# Machine-learning estimates for known or invented materials

We ran ML-r²SCAN+rVV10 and r²SCAN on ScSiS3 (space group P-31m) and found that its maximum polar LO phonon wavenumber is 593 1/cm.

When orthorhombic Ti₆N₂O (space group Pnnm, orthorhombic) is calculated with ML-r2SCAN meta-GGA, the ε_2 at 633 nm is 20.

When Al2Ge2Se5 (space group P-3m1) is calculated with ML-r²SCAN + spin-orbit coupling, the r2SCAN+SOC band gap is 0.8 eV.

When monoclinic ScTiCa₂O₆ (space group P2₁/m, monoclinic) is calculated with ML-r2SCAN meta-GGA, the stiffness coefficient c12 is 107 GPa.